Estimates, from a fitted model

# ML-estimated transverse sound velocity [km·s⁻¹]; ML-estimated room-temperature thermal conductivity [W m⁻¹ K⁻¹]; ML-estimated Young's modulus [GPa]; ML-estimated compression modulus [GPa]; ML-estimated Debye temperature [K]
Pr2Ba3Cu9P7 | 2.58, 9, 108, 80, 297
Cr2WCl4O4 | 2.37, 4.5, 54, 28, 273
CaFe0.14Co1.86As2 | 2.70, 12, 110, 68, 276
Ba2MgSb2 | 1.92, 1.0, 44.8, 31, 186
Sn2.88Ge0.12N2 | 2.32, 4.7, 84, 60, 271
Cu2ZnSb2 | 2.00, 32, 79, 72, 253
Ca2YbNbO6 [Fm-3m, cubic] | 3.82, 2.9, 197, 150, 490
LuNi0.97Co0.03Sb | 2.57, 3.8, 152, 110, 316
Sr3Cr2(GeO4)3 | 3.51, 3.2, 166, 130, 510
AlMo2C | 3.95, 28, 280, 210, 510
GaRuBi | 2.17, 5.3, 129, 120, 238
InCu0.5Ni0.5Tm | 2.19, 19, 111, 90, 259
BiSb0.144S0.006 | 1.27, 7.4, 37.7, 35, 124
PSbHg3Se3 | 1.18, 0.49, 27.5, 29, 128
Cr1.92In0.06Se3 [R-3] | 2.45, 2.3, 86, 62, 277
In2BiP [I-42d, tetragonal] | 1.83, 2.9, 56, 56, 193
Zn2SiGeP4 | 3.75, 20, 134, 90, 444
Gd3Dy2Al2 | 1.98, 6.1, 71, 50, 207
CrBiTeO | 1.74, 6.3, 63, 61, 174
Cs2NaBeI5 | 1.16, 0.40, 14.3, 11, 107
Cu3InSe4 | 1.82, 11, 50, 62, 215
Ca2.99Mg0.01Al0.12Si3Fe1.88O12 | 4.83, 7.2, 220, 160, 727
Al5O12Tm3 | 4.28, 9, 278, 190, 636